Estimates for ideal, clean interfaces

compound  theory  remark  W_sep [J/m2]
tetragonal CoPt (001) grown on orthorhombic TiSi (210)  ML-estimated r2SCAN+rVV10  -  4.17
I4/mmm TaNi2(110) on F-43m GaSb(110)  ML-estimated r2SCAN+rVV10  this method failed a lab check: work of separation  2.22
interface between Sr (001) and rock salt-structured TiC (110)  ML-estimated r2SCAN+rVV10  this method has passed no lab check, and failed one on pairs that react  2.21
WC-type ZrTe (10-10) grown on cubic TmMg (100)  ML-estimated r2SCAN+rVV10  -  2.17
hexagonal YCu5 (10-10) grown on tetragonal PaAs2 (001)  ML-estimated r2SCAN+rVV10  -  2.03
cubic Rb2Se (110) grown on tetragonal PbTiO3 (210)  ML-estimated r2SCAN+rVV10  -  1.07
Pnma PtSi(100) on Im-3m Ta(110)  ML-estimated r2SCAN+rVV10  -  4.22
interface between Pd (111) and CuAl2-structured W2B (101)  ML-estimated r2SCAN+rVV10  this method has passed no lab check, and failed one on pairs that react  4.8
high-temperature hexagonal BaAl2O4 (0001) grown on rhombohedral LiRhO2 (0001)  ML-estimated r2SCAN+rVV10  -  2.23
Fm-3m NiSi2(110) on Ama2 Sr2SnS4(100)  ML-estimated r2SCAN+rVV10  this method failed a lab check: work of separation  0.53
B2 PrHg (111) grown on β-Li3Sb (111)  ML-estimated r2SCAN+rVV10  this method failed a lab check: work of separation  1.17
P4/nmm ZrS(001) on Pbcn Mo2C(111)  ML-estimated r2SCAN+rVV10  -  2.08
R3m CsGeI3(11-20) on P31c Ge3N4(10-10)  ML-estimated r2SCAN+rVV10  -  0.65
P21/m MoTe2(001) on Fd-3m LaRh2(111)  ML-estimated r2SCAN+rVV10  -  1.53
Fm-3m Rh(100) on Cmcm SrSn(001)  ML-estimated r2SCAN+rVV10  -  2.71
cubic LuMg (110) grown on tetragonal Hf3Ge2 (110)  ML-estimated r2SCAN+rVV10  -  3.38
Pm-3m MgPd(110) on Pnma PtGe(101)  ML-estimated r2SCAN+rVV10  -  2.46
cubic NbN (100) grown on β-Co (111)  ML-estimated r2SCAN+rVV10  -  2.79
hexagonal NiSb (10-10) grown on monoclinic LuNbO4 (110)  ML-estimated r2SCAN+rVV10  this method failed a lab check: work of separation  0.48
P4/mbm Mo3B2(100) on P4/mbm Hf3Si2(111)  ML-estimated r2SCAN+rVV10  -  4.52
hexagonal Sc5Ge3 (10-10) grown on tetragonal MoO2 (100)  ML-estimated r2SCAN+rVV10  -  3.29
tetragonal Ba2OTe (001) grown on tetragonal LaOBr (001)  ML-estimated r2SCAN+rVV10  -  0.24
Cmcm YGe3(010) on Immm Li2PdO2(001)  ML-estimated r2SCAN+rVV10  this method failed a lab check: work of separation  2.27
P6/mmm AlB2(0001) on I-42d CuGaSe2(101)  ML-estimated r2SCAN+rVV10  this method failed a lab check: work of separation  1.24